Rough figures, taken from calculations and perturbed at random.

The entry for a substitutional Al impurity (Ga or In site) at the In0.5Ga0.5P/GaAs(001) interface (1.56×10¹⁴ per cm²) records the approximate DFT (r2SCAN) segregation energy from bulk GaAs as about -0.07 eV.
The approximate DFT (r2SCAN) functional places the segregation energy from bulk Si0.5Ge0.5 for interstitial copper at the interface of Si0.5Ge0.5 grown on (111)-oriented silicon (0.65×10¹⁴ per cm²) (remark: another sort of site lies lower; the alloy is an ordered stand-in) at about -0.31 eV.
When In0.5Al0.5As on (001) In0.5Ga0.5As with Bi substitution for As at the interface (1.44×10¹⁴ per cm²) is treated with approximate DFT (r2SCAN), the segregation energy from bulk In0.5Ga0.5As is about 0.00 eV.
In the case of interstitial fluorine at the interface of GaAs grown on (001)-oriented germanium (1.55×10¹⁴ per cm²), the segregation energy relative to bulk germanium from approximate DFT (r2SCAN) is about -0.5 eV.
The approximate hybrid DFT (HSE06) result for the segregation energy from bulk GaAs of P in place of As at the interface of Al0.25Ga0.75As on GaAs(001) (1.56×10¹⁴ per cm²) is about 0.0 eV.
Based on approximate hybrid DFT (HSE06), the segregation energy from bulk Si0.25Ge0.75 for interstitial hydrogen at the interface of germanium grown on (001)-oriented Si0.25Ge0.75 (1.59×10¹⁴ per cm²) (remark: the alloy is an ordered stand-in) is estimated at about 0.10 eV.
For O as an interstitial at the interface of Si0.75Ge0.25 on Si(110) (0.6×10¹⁴ per cm²) (remark: the alloy is an ordered stand-in), the approximate DFT (r2SCAN) segregation energy from bulk Si0.75Ge0.25 is about 0.04 eV.
